Estimates for ideal, clean interfaces

crystal & functional & remark & result \\
\hline
TaRuSb (110) [F$\bar{4}$3m] covered by CdZnTe$_2$ (112) [P$\bar{4}$m2] [zincblende (110)] & ML-estimated r2SCAN+rVV10 & - & work of separation per unit area 1.84 J/m^2 \\
I41md TaP(101) on Fm-3m NaF(100) & ML-estimated r2SCAN+rVV10 & this method failed a lab check: work of separation & work of separation per unit area 0.36 J/m^2 \\
Nb (110) [Im$\bar{3}$m] covered by PrPt$_2$ (111) [Fd$\bar{3}$m] & ML-estimated r2SCAN+rVV10 & - & work of separation per unit area 3.48 J/m^2 \\
I-43d Y2C3(110) on I41/amd ThCl4(101) & ML-estimated r2SCAN+rVV10 & this method failed a lab check: work of separation & work of separation per unit area 1.42 J/m^2 \\
BaGeO$_3$ (001) [P2$_1$2$_1$2$_1$] covered by Pa (101) [I4/mmm] & ML-estimated r2SCAN+rVV10 & this method failed a lab check: work of separation & work of separation per unit area 1.41 J/m^2 \\
P63/mcm Hf5Ge3(10-10) on Cmcm ZrSi2(021) & ML-estimated r2SCAN+rVV10 & - & work of separation per unit area 3.26 J/m^2 \\
Fm-3m TiC(100) on Cmcm HfGe2(001) & ML-estimated r2SCAN+rVV10 & - & work of separation per unit area 2.28 J/m^2 \\
CdTe (110) [F$\bar{4}$3m] covered by CsPbBr$_3$ (110) [Pm$\bar{3}$m] & ML-estimated r2SCAN+rVV10 & - & work of separation per unit area 0.33 J/m^2 \\
TmAu (111) [Pm$\bar{3}$m] covered by Zr$_2$Si (101) [I4/mcm] & ML-estimated r2SCAN+rVV10 & - & work of separation per unit area 2.8 J/m^2 \\
TiAl (110) [P4/mmm] covered by MoN (10$\bar{1}$0) [P6$_3$mc] & ML-estimated r2SCAN+rVV10 & - & work of separation per unit area 3.97 J/m^2 \\
LaFeO$_3$ (100) [Pnma] covered by AlGaAs$_2$ (100) [P$\bar{4}$m2] [zincblende (110)] & ML-estimated r2SCAN+rVV10 & - & work of separation per unit area 2.03 J/m^2 \\
BiVO$_4$ (010) [Pbcn] covered by NdZn (110) [Pm$\bar{3}$m] & ML-estimated r2SCAN+rVV10 & this method failed a lab check: work of separation & work of separation per unit area 1.99 J/m^2 \\
GaSb (110) [F$\bar{4}$3m] covered by CoSi (110) [P2$_1$3] & ML-estimated r2SCAN+rVV10 & this method failed a lab check: work of separation & work of separation per unit area 1.44 J/m^2 \\
In$_2$Ge$_2$O$_7$ (110) [C2/m] covered by B$_{13}$C$_2$ (0001) [R$\bar{3}$m] & ML-estimated r2SCAN+rVV10 & this method failed a lab check: work of separation & work of separation per unit area 3.13 J/m^2 \\
Nb$_3$Sn (111) [Pm$\bar{3}$n] covered by AuSn (10$\bar{1}$1) [P6$_3$/mmc] & ML-estimated r2SCAN+rVV10 & - & work of separation per unit area 2.94 J/m^2 \\
AgScSe$_2$ (10$\bar{1}$4) [P$\bar{3}$m1] covered by VIr$_3$ (100) [Pm$\bar{3}$m] & ML-estimated r2SCAN+rVV10 & this method failed a lab check: work of separation & work of separation per unit area 2.73 J/m^2 \\
Pm-3m CsAu(110) on P-3m1 Mg3Nb6O11(11-20) & ML-estimated r2SCAN+rVV10 & - & work of separation per unit area 1.36 J/m^2 \\
ZrO$_2$ (110) [Fm$\bar{3}$m] covered by ZnO$_2$H$_2$ (001) [P2$_1$2$_1$2$_1$] & ML-estimated r2SCAN+rVV10 & - & work of separation per unit area 1.71 J/m^2 \\
LiC (101) [Immm] covered by BaO (100) [Fm$\bar{3}$m] & ML-estimated r2SCAN+rVV10 & - & work of separation per unit area 0.83 J/m^2 \\
Be (0001) coating on ZrN (001) (rock salt structure) & ML-estimated r2SCAN+rVV10 & this method has passed no lab check, and failed one on pairs that react & interface separation energy 2.28 J/m^2 \\
VRh$_3$ (110) [Pm$\bar{3}$m] covered by W$_2$B (001) [I4/mcm] & ML-estimated r2SCAN+rVV10 & - & work of separation per unit area 5.58 J/m^2 \\
P42/mnm CoGa3(100) on Fd-3m Ge(100) & ML-estimated r2SCAN+rVV10 & this method failed a lab check: work of separation & work of separation per unit area 1.9 J/m^2 \\
TlF (100) [Pbcm] covered by YSi$_2$ (10$\bar{1}$1) [P6/mmm] & ML-estimated r2SCAN+rVV10 & this method failed a lab check: work of separation & work of separation per unit area 0.38 J/m^2 \\
LuMg (110) [Pm$\bar{3}$m] covered by Er (0001) [P6$_3$/mmc] & ML-estimated r2SCAN+rVV10 & - & work of separation per unit area 2.19 J/m^2 \\
Ti$_3$Al (0001) [P6$_3$/mmc] covered by MoC (11$\bar{2}$0) [P$\bar{6}$m2] & ML-estimated r2SCAN+rVV10 & - & work of separation per unit area 5.63 J/m^2 \\
F-43m CdTe(110) on R-3c LaAlO3(10-14) & ML-estimated r2SCAN+rVV10 & - & work of separation per unit area 0.52 J/m^2 \\
BaTiO$_3$ (110) [P4mm] covered by FeNi (100) [P4/mmm] & ML-estimated r2SCAN+rVV10 & this method failed a lab check: work of separation & work of separation per unit area 1.53 J/m^2 \\
Pm-3m TbHg(110) on Immm Na2PtO2(001) & ML-estimated r2SCAN+rVV10 & this method failed a lab check: work of separation & work of separation per unit area 1.26 J/m^2 \\
NiGe (011) [Pnma] covered by Co$_2$MnSi (111) [Fm$\bar{3}$m] & ML-estimated r2SCAN+rVV10 & - & work of separation per unit area 3.61 J/m^2 \\
MgAl$_2$O$_4$ (100) [Fd$\bar{3}$m] covered by Th (100) [Fm$\bar{3}$m] & ML-estimated r2SCAN+rVV10 & this method failed a lab check: work of separation & work of separation per unit area 2.17 J/m^2 \\
Ta (100) [Im$\bar{3}$m] covered by MgAu (110) [Pm$\bar{3}$m] & ML-estimated r2SCAN+rVV10 & - & work of separation per unit area 2.93 J/m^2 \\
LaTaO$_4$ (100) [P2$_1$/c] covered by Nb (110) [Im$\bar{3}$m] & ML-estimated r2SCAN+rVV10 & this method failed a lab check: work of separation & work of separation per unit area 1.54 J/m^2 \\